Rough figures, taken from calculations and perturbed at random

Crystal	Space group	System	Method	Remark	Result
4H-SiC	P63mc	O on C's site next to a vacancy of Si	approximate HSE	v_Si can rearrange into a lower defect	pairing energy (positive = bound) for (O_C-V_Si)⁰ formed from O_C¹⁺ + V_Si¹⁻ 4.7 eV
alpha-Al₂O₃	-	chlorine incorporated on the oxygen sublattice adjacent to an oxygen interstitial	approximate HSE	-	pairing energy (positive = bound) for (Cl_O-Oᵢ)¹⁺ formed from Cl_O¹⁺ + Oᵢ⁰ 0.34 eV